Surrogate-model predictions

formula, space group, system, functional, result
cubic yttrium oxide, "Ia-3, cubic", complex formed by substitutional Te on the O site and antisite Y on the O sublattice, ML-estimated HSE, binding energy (positive if bound) for Te_O′′ + Y_O′ ⇌ (Te_O-Y_O)′′′ 0.94 eV
wurtzite gallium nitride, -, complex formed by substitutional S on the N site and substitutional Sb on the Ga site, ML-predicted HSE, binding energy (positive if bound) for S_N^• + Sb_Ga^•• ⇌ (S_N-Sb_Ga)^••• -1.43 eV